Predictions of a model fitted to DFT (not calculations)

Calculations on a C_N center in Al2MgSiN4 (I-42m) with ML-DD-RSH-CAM (remark: further charges may be stable) yield a transition level above valence band (+1/0) of 1.35 eV.

Calculations on a H_i center in MgHg3S4 (I-42m) with ML-r²SCAN+rVV10 with HSE06 band edges (remark: further charges may be stable) yield a transition level above valence band (+1/0) of 1.35 eV.

With ML-hybrid DFT (HSE06), we obtain for a Sc_Te center in Sc2SrTe4 (Fddd) (remark: further charges may be stable) a transition level above valence band (+1/0) of 1.03 eV.

With ML-hybrid DFT (HSE06), we obtain for a V_P center in AlCdPS (R3m) (remark: further charges may be stable) a transition level above valence band (+1/0) of 1.71 eV.

Calculations on a V_Te center in In6KAs5Te2 (P-4m2) with ML-hybrid DFT (HSE06) (remark: further charges may be stable) yield a transition level above valence band (+1/0) of 0.42 eV.

With ML-hybrid DFT (HSE06), we obtain for a V_S center in AlZnMgLiS4 (I-4) (remark: further charges may be stable) a transition level above valence band (+1/0) of 2.05 eV.

Calculations on a substitutional Sm impurity at the Ag site in AgCuSnTe4Zn (I-4, #82) with ML-r²SCAN+rVV10 with HSE06 band edges (remark: further charges may be stable; 4f levels left out) yield a transition level above valence band (+1/0) of 0.37 eV.

With ML-hybrid DFT (HSE06), we obtain for a P_N center in N4AsP3 (P-43m) (remark: further charges may be stable) a transition level above valence band (+1/0) of 0.81 eV.